Learned estimates of DFT results for real and hypothetical materials:

1. monolayer ZrNCl on In(001): ML-r2SCAN+rVV10 with HSE06 band edges (remark: this method failed a lab check) electron barrier 0.2 eV
2. film of rhombohedral Ba3As2O8(01-12) on antifluorite Mg2Si(110): ML-r2SCAN+rVV10 with HSE06 band edges valence offset (film less substrate) -4.7 eV
3. nickel telluride Ni2Te3 (R-3c, #167): ML-r²SCAN plasma frequency 3.6 eV
4. NaCl-type neodymium monoantimonide, (111) face: ML-r2SCAN+rVV10 work function 2.1 eV
5. a-Si8Sb3Te83Se6: ML-r2SCAN+D3 (remark: a learned potential made the glass) estimated gap without tail states 1.0 eV
6. MgTeO4 (I41/a, #88), antisite Mg on the Te sublattice (MgTe): ML-r2SCAN with HSE06 band edges (remark: further charges may be stable) transition level above valence band (+1/0) 1.4 eV
7. cesium copper telluride CsCuTe (P63/mmc, #194): ML-r²SCAN hole mass 0.4 m_e
8. Lu8Al4Co5Ni15B8 (P-4m2, #115): ML-r²SCAN energy of formation -0.6 eV/atom
9. intermetallic Ba3RhMg (Pm, #6): ML-r²SCAN estimated band gap 0.0 eV
10. lead oxide PbO3 (C2/m, #12): ML-r2SCAN+U+rVV10 hole mass 4 m_e
11. film of orthorhombic GeSe(100) on tetragonal InGaP2(100) [zincblende (110)]: ML-r2SCAN+rVV10 with HSE06 band edges valence offset (film less substrate) 0.2 eV
12. film of cuprite Cu2O(110) on cubic GaSb(111)A: ML-r2SCAN+rVV10 with HSE06 band edges valence offset (film less substrate) -1.0 eV
13. Sc4Ta3Si2Ge3 (P4/mbm, #127): ML-r2SCAN+rVV10 energy of formation -0.8 eV/atom
14. Ca3Te2Se (P-3m1): ML-r2SCAN+rVV10 hole mass 0.6 m_e
15. monolayer MoSi2N4 on a NiSi2(110) electrode: ML-r2SCAN+rVV10 unrelaxed work of separation 0.3 J/m²
16. a-Al0.76Si0.08Nb0.08Hf0.08O1.27N0.26: ML-r2SCAN+rVV10 (remark: a learned potential made the glass) formation energy -2.9 eV/atom
17. amorphous Ga22As9Ta69: ML-r2SCAN+rVV10 (remark: a learned potential made the glass) density 13.9 g/cm³
18. monolayer GaSe on a TiN(100) electrode: ML-r2SCAN+rVV10 with HSE06 band edges (remark: this method failed a lab check) electron barrier 0.3 eV
19. monolayer ZrS3 on a TaSe2 electrode: ML-r2SCAN+rVV10 unrelaxed work of separation 0.3 J/m²
20. orthorhombic Pt3Si, (Pt_Si + Si_Pt) defect complex, charge: 0: ML-r²SCAN energy to exchange two nearby atoms 2.1 eV
21. yttrium cyanamide (R-3c, #167), N vacancy (VN): ML-DD-RSH-CAM (remark: further charges may be stable) transition level above valence band (+1/0) 5.1 eV
22. intermetallic V4Cr2Tc3 (P-3m1, #164): ML-r²SCAN estimated band gap 0.0 eV
23. amorphous Zr53Hf47 oxynitride with 20% N: ML-r2SCAN with HSE06's shift (remark: a learned potential made the glass; this method failed a lab check) estimated Tauc gap 3.7 eV
24. BaSrScTaO6 (F-43m, #216): ML-r²SCAN electronic permittivity 4.4